Predictions of a model fitted to DFT for known or invented materials (not calculations)

- GaSb(BO3)2(2 0 1) slab (C2): ML-r2SCAN surface energy γ 0.8 J m-2
- Cs2O2S(1 0 0) slab (Cmc2_1): ML-r²SCAN+rVV10 surface energy γ 0.2 J m-2
- NaFe4N4(10-17) slab (R-3m): ML-r2SCAN surface energy γ 1.1 J m-2
- neodymium orthotantalate(1 1 -1) slab (C2/c): ML-r2SCAN surface energy γ 1.2 J m-2
- Pr2ZnZrO6(1 0 -1) slab (P2_1/c): ML-r²SCAN+U surface energy γ 1.3 J m-2
- Ir3Zn2Si(10-12) slab (P-3m1): ML-r2SCAN surface energy γ 1.9 J m-2
- Cd14SnSe16(0 1 0) slab (Cm): ML-r²SCAN+rVV10 surface energy γ 0.5 J m-2
- Cu3SbGe4 (I-42m), (110) surface: ML-r2SCAN surface energy γ 0.6 J m-2